1. La3Zr–a-Al2O3 interface: ML-r²SCAN (remark: a learned potential made the glass) unrelaxed work of separation 3.2 J/m^2
2. Mn3Mg–a-ZrO2 interface: ML-r²SCAN (remark: a learned potential made the glass) unrelaxed work of separation 2.2 J/m^2
3. largely disordered VHf–a-Al2O3 interface: ML-r²SCAN (remark: a learned potential made the glass) unrelaxed work of separation 4.2 J/m^2
4. crystalline VWN2–a-Al2O3 interface: ML-r²SCAN (remark: a learned potential made the glass) unrelaxed work of separation 1.6 J/m^2
5. Pt3Bi–a-HfO2 interface: ML-r²SCAN (remark: a learned potential made the glass) unrelaxed work of separation 0.6 J/m^2
6. Zn3Al–a-ZrO2 interface, interfacial oxygen 2 nm⁻²: ML-r²SCAN (remark: a learned potential made the glass) unrelaxed work of separation 2.5 J/m^2
7. crystalline Ta3HfN4–a-HfSiO4 interface, interfacial oxygen 7 nm⁻²: ML-r²SCAN (remark: a learned potential made the glass) unrelaxed work of separation 3.1 J/m^2
8. Ti3Ni on amorphous SiO2: ML-r²SCAN (remark: a learned potential made the glass) unrelaxed work of separation 3.0 J/m^2
9. Re3Mn–a-HfSiO4 interface: ML-r²SCAN (remark: a learned potential made the glass) unrelaxed work of separation 1.7 J/m^2
10. crystalline HfYC2–a-ZrO2 interface, interfacial oxygen 2 nm⁻²: ML-r²SCAN (remark: a learned potential made the glass) unrelaxed work of separation 4.5 J/m^2
11. Mo3Sc on amorphous HfSiO4: ML-r²SCAN (remark: a learned potential made the glass) unrelaxed work of separation 2.5 J/m^2
12. W3Ta–a-SiO2 interface: ML-r²SCAN (remark: a learned potential made the glass) unrelaxed work of separation 2.1 J/m^2
13. GaPb–a-Al2O3 interface, interfacial oxygen 4.5 nm⁻²: ML-r²SCAN (remark: a learned potential made the glass) unrelaxed work of separation 2.1 J/m^2
14. NbRe on amorphous Al2O3: ML-r²SCAN (remark: a learned potential made the glass) unrelaxed work of separation 2.7 J/m^2
15. crystalline Pt3La–a-Al2O3 interface: ML-r²SCAN (remark: a learned potential made the glass) unrelaxed work of separation 2.2 J/m^2
16. Ir3Co on amorphous HfO2 with 7 O/nm² between them: ML-r²SCAN (remark: a learned potential made the glass) unrelaxed work of separation 2.0 J/m^2